A fitted model's guesses for known or invented materials (not simulated directly)

| Compound | Space group | Method | E_g (r2SCAN, no SOC) [eV] |
|---|---|---|---|
| Si6H8O4 | P-1 | ML-DFT (r2SCAN) | 3.77 |
| AlPSe4 | P-1 | ML-DFT (r2SCAN) | 1.81 |